Rough figures, taken from calculations and perturbed at random.

Question: For MoSSe on HfSSe, what is the conduction-band offset (MoSSe minus HfSSe) in approximate r²SCAN+rVV10 with HSE06 band edges? Answer: about 0.7 eV.
The value we adopt for the approximate DFT-HSE06 metastable trap level E_t − E_v (4+/3+) of the S_O-v_Ga complex in monoclinic Ga2O3 (remark: S_O–v_Ga(+3) can rearrange into a lower defect; S_O–v_Ga can rearrange into a lower defect) is about 0.55 eV.
For a film of In4Se3(010) [Pnnm] on BeTe(100) [F-43m], the conduction-band offset (In4Se3 minus BeTe) at the approximate r²SCAN+rVV10 with HSE06 band edges level of theory is -2.0 eV.
If you need the valence-band offset (WSe2 minus PtTe2) for the 2D heterostructure PtTe2/WSe2 (remark: this method failed a lab check: barrier for holes), approximate r²SCAN+rVV10 with HSE06 band edges gives -1.08 eV.
The upper-bound migration barrier for 3D percolation that approximate DFT-r2SCAN assigns to Al hopping between interstitial positions in trigonal GeO2 (P3_121, α-quartz, 3+ charge state) is about 0.89 eV.
At the approximate DFT-HSE06 level, the segregation energy from bulk In0.5Ga0.5As for As- or P-site Sb at the In0.5Ga0.5As-on-InP(001) interface (1.43×10¹⁴ cm⁻²) is 0.0 eV.
We consider the Cl_O-N_O complex in wurtzite ZnO, for which the approximate DFT-r2SCAN trap level E_t − E_v (+/0) is about 0.2 eV.
In the case of Na on Ca's site next to O on F's site in CaF2 (Fm-3m) (remark: the host may rearrange around Na_Ca–O_F(0)), the trap depth E_c − E_t (0/-) from approximate DFT-HSE06 is about 7.01 eV.
For reference, the approximate DFT-HSE06 binding energy E_b (positive if bound) for neutral defects for the Sb_Si-v_Ge complex in zincblende Si0.5Ge0.5 (alloy in an ordered configuration) (remark: Sb_Si–v_Ge(0) can rearrange into a lower defect; Sb_Si–v_Ge can rearrange into a lower defect; v_Ge(0) can rearrange into a lower defect) is about 1.7 eV.
For the metastable trap depth E_c − E_t (2+/+) for the H_i-H_i complex in β-Si3N4 (P6_3/m), the approximate DFT-HSE06 value is about 1.52 eV.
